Surrogate-model predictions

ML-predicted r2SCAN+rVV10 gives Fe3C(110) covered by ScPt(111) a work per unit area to separate the interface into two free surfaces of 3.2 J/m2.
ML-predicted r2SCAN+rVV10 predicts that Ba2TiO4(10-1) covered by K2UO4(001) has a work per unit area to separate the interface into two free surfaces of 0.5 J/m2.
ML-predicted r2SCAN+rVV10 gives Rh(100) covered by CuAu3(100) a work per unit area to separate the interface into two free surfaces of 3.7 J/m2.
ML-predicted r2SCAN+rVV10 predicts that RuP2(001) covered by Ag(111) (remark: this method failed a lab check: work of separation) has a work per unit area to separate the interface into two free surfaces of 2.1 J/m2.
ML-predicted r2SCAN+rVV10 predicts that Na2Te(111) covered by Rh(100) (remark: this method failed a lab check: work of separation) has a work per unit area to separate the interface into two free surfaces of 1.1 J/m2.
ML-predicted r2SCAN+rVV10 gives LuRh2(110) covered by ZrB2(11-20) a work per unit area to separate the interface into two free surfaces of 4.6 J/m2.
ML-predicted r2SCAN+rVV10 predicts that MgSc2S4(110) covered by ThSe(100) (remark: this method failed a lab check: work of separation) has a work per unit area to separate the interface into two free surfaces of 0.9 J/m2.
ML-predicted r2SCAN+rVV10 predicts that Ag2ZnSnS4(001) covered by FeAs2(010) has a work per unit area to separate the interface into two free surfaces of 0.6 J/m2.